These calculated values have been blurred a little, so none is exact

InP [F-43m], interstitial As (As_i) diffusion, zinc-blende, q=+1 | approximate r²SCAN (remark: The lowest form's or the saddle's largest moves, in the smaller cell and then in HSE06, add up to over 0.8 Å, so HSE06's value is less sure) | E_m (3D): 0.7 eV
BAs [F-43m], interstitial Ag (Ag_i) diffusion, zinc-blende, q=+1 | approximate r²SCAN | E_m (3D): 0.95 eV